Machine-learning estimates, not calculations

## rutile TiO$_{2}$, interstitial iron (Fe$_{i}$) diffusion, 3+ charge state
ML-estimated DFT-r2SCAN results
migration barrier: 1.3 eV

## monoclinic HfO$_{2}$ (space group P2$_{1}$/c), titanium-hafnium pair (Ti$_{Hf}$–Hf$_{i}$)
ML-predicted DFT-HSE06 results
remark: shallow levels aren't counted
(2-/-) double acceptor level above the valence band: 5.42 eV

## zincite (ZnO), carbon-magnesium pair (C$_{O}$–Mg$_{Zn}$)
surrogate DFT-HSE06 results
remark: shallow levels aren't counted
(-/0) acceptor level above the valence band: 1.94 eV

## α-Al$_{2}$O$_{3}$, boron-silicon pair (B$_{Al}$–Si$_{Al}$)
surrogate DFT-HSE06 results
E$_{b}$ (neutral defects, energy released on pairing): 1.11 eV

## diamond cubic Si (space group Fd$\bar{3}$m), silver-oxygen pair (Ag$_{Si}$–O$_{i}$)
ML-predicted DFT-HSE06 results
E$_{b}$ (Ag$_{Si}^{0}$ + O$_{i}^{0}$ → (Ag$_{Si}$–O$_{i}$)$^{0}$, energy released on pairing): 0.5 eV

## cubic In$_{2}$O$_{3}$, carbon-iodine pair (C$_{O}$–I$_{O}$)
ML-estimated DFT-HSE06 results
remark: shallow levels aren't counted
(+/3+) transition level below the conduction band: 0.25 eV

## 3C-SiC (space group F-43m), interstitial Ni next to interstitial O
ML-predicted DFT-HSE06 results
remark: shallow levels aren't counted
(0/+) donor level above the valence band: 1.02 eV

## zinc-blende SiGe (space group F-43m), P on Si's site next to interstitial Li, an ordered alloy
surrogate DFT-HSE06 results
E$_{b}$ (P$_{Si}^{+}$ + Li$_{i}^{+}$ → (P$_{Si}$–Li$_{i}$)$^{2+}$, energy released on pairing): -0.4 eV

## ceria (CeO$_{2}$) (space group Fm$\bar{3}$m), silicon-nickel pair (Si$_{Ce}$–Ni$_{i}$)
ML-predicted DFT-HSE06 results
remark: shallow levels aren't counted
(2+/3+) triple donor level above the valence band: 1.06 eV

## zinc-blende ZnSe, B on Zn's site next to Si on Zn's site
ML-estimated DFT-HSE06 results
E$_{b}$ (Fermi energy at mid-gap, energy released on pairing): -0.45 eV

## HfZrO4 (space group Pc), Ga on Zr's site next to interstitial F, an ordered alloy
ML-estimated DFT-HSE06 results
E$_{b}$ (Fermi energy at mid-gap, energy released on pairing): 0.16 eV

## orthorhombic NiSi, diffusion of the Sr$_{Si}$-V$_{Si}$ complex
surrogate DFT-r2SCAN results
migration barrier: 2.16 eV

## wurtzite AlN, interstitial tantalum (Ta$_{i}$) diffusion, 1+ charge state
surrogate DFT-r2SCAN results
migration barrier: 1.84 eV

## tungstenite (WS$_{2}$) (space group P6$_{3}$/mmc), aluminum-yttrium pair (Al$_{W}$–Y$_{W}$)
surrogate DFT-HSE06 results
E$_{b}$ (Al$_{W}^{-}$ + Y$_{W}^{-}$ → (Al$_{W}$–Y$_{W}$)$^{2-}$, energy released on pairing): 0.16 eV

## tetragonal SnO, interstitial iron (Fe$_{i}$) diffusion, 3+ charge state
ML-estimated DFT-HSE06 results
migration barrier: 0.73 eV

## wurtzite BeO, diffusion of the F$_{O}$-V$_{O}$ complex, 3+ charge state
estimated DFT-r2SCAN results
migration barrier: 2.03 eV